Estimates, from a fitted model

"FeAl<sub>2</sub>Se<sub>4</sub>","ML-estimated indentation hardness","6.2 gigapascals"
"Mo<sub>0.23</sub>W<sub>0.77</sub>C","ML-estimated indentation hardness","45.3 gigapascals"
"La0.3Ho2.7SbO7","ML-estimated indentation hardness","10.1 gigapascals"
"trigonal O<sub>2.9285</sub>Ni<sub>1.7421</sub>Ti<sub>0.3074</sub>Fe<sub>0.022</sub> (P-3m1, trigonal)","ML-estimated indentation hardness","10.5 gigapascals"
"Ga0.03AsAl0.97","ML-estimated indentation hardness","5.2 gigapascals"
"tetragonal NiRbC<sub>2</sub> (P4<sub>2</sub>/mmc, tetragonal)","ML-estimated indentation hardness","3.11 gigapascals"